Machine-learning estimates for known or invented materials.

Crystal & Space group & System & Method & Remark & Result \\
\hline
Cs$_2$PtS$_2$ & No. 12 & (1 1 0) facet & ML-r²SCAN+rVV10 & - & ionisation energy 2.5 eV \\
orthorhombic nickel monosilicide (111)/rock-salt cadmium oxide (100) & - & - & ML-r²SCAN+rVV10 & this method failed a lab check & work of separation W$_{sep}$ 2.1 J m-2 \\